Machine-learning estimates, not calculations

- 2H-MoS2 (P6_3/mmc, #194), Sn dopant on a Mo site next to interstitial C (Sn_Mo–C_i): ML-HSE06 (remark: shallow levels aren't counted) charge-state transition level (0/-) under the CBM 0.24 eV
- α-quartz SiO2 (P3_221, #154), Sn dopant on a Si site next to interstitial vanadium: ML-estimated HSE06 (remark: shallow levels aren't counted) charge-state transition level (0/-) under the CBM 1.36 eV